Output of a DFT surrogate

an ML model of the study of a defect (r²SCAN, against HSE06's band edges) predicts that phosphorus at an interstitial site (P(i)) in monoclinic Cu2CdSnSe3S (Cm, #8) (remark: further charges may be stable) has a formation energy of the defect with the Fermi level at mid-gap, under growth conditions that favour it of 2.55 eV.